Machine-learning estimates, not calculations

compound  symmetry  case  method  remark  transition level ε(+/0) measured from the VBM [eV]
monoclinic hafnium oxide  P2₁/c, no. 14  lithium-vacancy pair (Liᵢ–V_O)  ML-predicted HSE06  shallow levels aren't counted  4.76